Rough figures, taken from calculations and perturbed at random

approximate HSE06 gives a defect pair of substitutional sodium on the zinc site and substitutional chlorine on the oxygen site in wurtzite ZnO [P6₃mc, hexagonal] (remark: a level of Na_Zn may be missing) a complex binding energy for Cl_O[+1] + Na_Zn[-1] → (Cl_O–Na_Zn)[0] (energy released on pairing) of 1.18 eV.
approximate HSE06 predicts that N on O's site next to Si on Ge's site in α-quartz GeO2 [P3121] has a complex binding energy for neutral pair from neutral constituents (energy released on pairing) of -0.86 eV.
approximate HSE06 predicts that a defect pair of substitutional tantalum on the hafnium site and substitutional magnesium on the hafnium site in m-HfO₂ has a complex binding energy for neutral pair from neutral constituents (energy released on pairing) of 2.97 eV.
approximate HSE06 predicts that a defect pair of substitutional sulfur on the nitrogen site and substitutional lithium on the aluminum site in wurtzite AlN [P6₃mc, hexagonal] has a (0/-1) defect level below the bottom of the conduction band of 4.08 eV.
approximate HSE06 predicts that a defect pair of fluorine in an interstitial position and the carbon self-interstitial in 4H-SiC (remark: the host may rearrange around C_i–F_i(+3); the host may rearrange around C_i–F_i(+1)) has a (+3/+1) defect level above the top of the valence band of 0.56 eV.
approximate r2SCAN predicts that interstitial tungsten diffusion in zinc-blende InP [F4̄3m, cubic] (q=+1, unpaired electrons: 1) (remark: The search reached its limit of time before it had tried every likely hop, so a lower path is likelier than usual; If the spin changes on the way, to 3 unpaired electrons, the barrier in r2SCAN could be as low as 0.95 eV; If the spin changes on the way, to 3 unpaired electrons, the barrier in HSE06 could be as low as 0.78 eV) has an energy barrier for three-dimensional migration of 0.87 eV.
approximate HSE06 gives C on O's site next to La on Zr's site in HfZrO4 [Pc] (an ordered alloy) a (-1/-3) defect level above the top of the valence band of 4.19 eV.
approximate HSE06 predicts that H migration by the interstitial mechanism in GaN [P63mc] (wurtzite, charge +1) has a migration energy in the (0 0 1) plane of 1.06 eV.
approximate HSE06 gives a defect pair of an oxygen vacancy and substitutional carbon on the silicon site in α-quartz SiO₂ [P3₂21, trigonal] (remark: C_Si–v_O(0) may not be converged; C_Si–v_O(0) has rearranged away from the named sites) a complex binding energy for C_Si[0] + V_O[0] → (C_Si–V_O)[0] (energy released on pairing) of 0.86 eV.
approximate HSE06 gives a defect pair of substitutional zirconium on the indium site and substitutional carbon on the oxygen site in cubic In₂O₃ (remark: C_O–Zr_In(+7) may not be converged; C_O(+6) may not be converged) a complex binding energy for Fermi level at the host's own trapped hole's level (energy released on pairing) of -2.09 eV.
approximate HSE06 gives a defect pair of substitutional nitrogen on the oxygen site and substitutional fluorine on the oxygen site in C-type Y₂O₃ a (+3/+1) defect level above the top of the valence band of 1.7 eV.
approximate HSE06 predicts that a defect pair of substitutional zirconium on the gallium site and substitutional lithium on the gallium site in β-Ga₂O₃ has a (+1/0) defect level above the top of the valence band of 0.56 eV.
approximate HSE06 gives substitutional carbon on the lanthanum site in A-type La₂O₃ (remark: a lower state of C_La(+2) may be missing; C_La can rearrange into a lower defect; the host may rearrange around C_La(+3)) a (+3/+2) defect level below the bottom of the conduction band of 4.32 eV.
approximate HSE06 gives Ge migration by the interstitial mechanism in Si2N2O [Cmc21] (orthorhombic, charge +2) a migration barrier along [0 0 1] of 0.4 eV.
approximate r2SCAN predicts that interstitial iron diffusion in ordered zinc-blende Si₀.₅Ge₀.₅ [F4̄3m, cubic] (q=+1, unpaired electrons: 3) (remark: The search reached its limit of time before it had tried every likely hop, so a lower path is likelier than usual) has an energy barrier for three-dimensional migration of 0.73 eV.
approximate HSE06 gives interstitial manganese diffusion in rock-salt MgO [Fm3̄m, cubic] (q=+2, unpaired electrons: 5) an energy barrier for three-dimensional migration of 1.11 eV.
approximate HSE06 predicts that a defect pair of substitutional lithium on the zinc site and substitutional lithium on the zinc site in InGaZnO₄ [P2/m, monoclinic] (an ordered alloy) (remark: the host may rearrange around Li_Zn–Li_Zn(0)) has a (0/-1) defect level above the top of the valence band of 0.85 eV.
approximate r2SCAN predicts that Mo migration by the interstitial mechanism in ZnSe [F-43m] (zinc-blende, charge +1, unpaired electrons: 1) (remark: The search reached its limit of time before it had tried every likely hop, so a lower path is likelier than usual; If the spin changes on the way, to 3 unpaired electrons, the barrier in r2SCAN could be as low as 0.98 eV; If the spin changes on the way, to 5 unpaired electrons, the barrier in r2SCAN could be as low as 0.67 eV) has an energy barrier for three-dimensional migration of 1.28 eV.
approximate HSE06 gives a defect pair of a beryllium vacancy and substitutional fluorine on the oxygen site in wurtzite BeO [P6₃mc, hexagonal] a complex binding energy for F_O[+1] + V_Be[-2] → (F_O–V_Be)[-1] (energy released on pairing) of 2.67 eV.
approximate r2SCAN predicts that interstitial titanium diffusion in zinc-blende ZnTe [F4̄3m, cubic] (q=+1, unpaired electrons: 3) has an energy barrier for three-dimensional migration of 1.24 eV.
approximate HSE06 predicts that Ga on As's site next to Mg on Ga's site in zinc-blende GaAs [F-43m] has a complex binding energy for n-type limit, EF = Ec (energy released on pairing) of -0.9 eV.
approximate HSE06 predicts that a vacancy of O next to a vacancy of O in rutile SnO2 [P42/mnm] has a complex binding energy for V_O[+1] + V_O[+1] → (V_O–V_O)[+2] (energy released on pairing) of 1.56 eV.
approximate HSE06 gives a defect pair of a substitutional tellurium atom and a substitutional antimony atom in diamond cubic Si a (+3/+2) defect level above the top of the valence band of 0.04 eV.
approximate HSE06 predicts that a defect pair of substitutional niobium on the zirconium site and substitutional magnesium on the zirconium site in monoclinic ZrO₂ [P2₁/c, monoclinic] (remark: the host may rearrange around Mg_Zr–Nb_Zr(+1)) has a (+1/-1) defect level above the top of the valence band of 0.96 eV.
approximate r2SCAN predicts that interstitial manganese diffusion in zinc-blende BN [F4̄3m, cubic] (q=+2, unpaired electrons: 1) (remark: If the spin changes on the way, to 3 unpaired electrons, the barrier in r2SCAN could be as low as 2.72 eV; If the spin changes on the way, to 3 unpaired electrons, the barrier in HSE06 could be as low as 2.59 eV) has an energy barrier for three-dimensional migration of 2.57 eV.
approximate r2SCAN gives interstitial hydrogen diffusion in θ-Al₂O₃ [C2/m, monoclinic] (q=+1) a migration barrier along [0 1 0] of 0.75 eV.
approximate HSE06 gives Al on C's site next to interstitial H in C [Fd-3m] a complex binding energy for Al_C[-1] + Hᵢ[0] → (Al_C–Hᵢ)[-1] (energy released on pairing) of 0.14 eV.
approximate r2SCAN gives migration of the Sn_Rh–V_Rh pair in fcc Rh [Fm3̄m, cubic] an energy barrier for three-dimensional migration of 2.25 eV.